# Predictions of a model fitted to DFT for known or invented materials (not calculations)

## Fe2Co2Ge (R-3m)
ML-PBEsol results
B_0: 212 GPa